Estimated by a model fitted to DFT

Fd3̄m PrMg₂ (110) grown on P4̄m2 InGaSb₂ (112) [zincblende (110)]
functional: ML-estimated r2SCAN+rVV10
remark: this method failed a lab check: work of separation
work of separation: 1.96 J m-2

I4/mmm WSi₂ (101) grown on P3̄m1 CaMg₂Sb₂ (0001)
functional: ML-estimated r2SCAN+rVV10
remark: this method failed a lab check: work of separation
work of separation: 1.39 J m-2

F4̄3m LuNiSb (110) grown on Fd3̄m La₂Zr₂O₇ (110)
functional: ML-estimated r2SCAN+rVV10
work of separation: 0.96 J m-2

Fm3̄m Au (110) grown on C2/m Ni₃Sn₄ (201̄)
functional: ML-estimated r2SCAN+rVV10
work of separation: 2.21 J m-2

Pnma ZrGe (010) grown on Fd3̄m YNi₂ (111)
functional: ML-estimated r2SCAN+rVV10
work of separation: 2.73 J m-2

I4₁/amd Sn (110) grown on R3̄ MgPSe₃ (0001)
functional: ML-estimated r2SCAN+rVV10
remark: this method failed a lab check: work of separation
work of separation: 0.3 J m-2

Tl(0001) on TiO2(110) (brookite structure)
functional: ML-estimated r2SCAN+rVV10
remark: this method failed a lab check: a work of adhesion's change between two substrates
work of separation: 0.64 J m-2

P21/m ZrTe3(001) on I4/mmm In(001)
functional: ML-estimated r2SCAN+rVV10
work of separation: 0.57 J m-2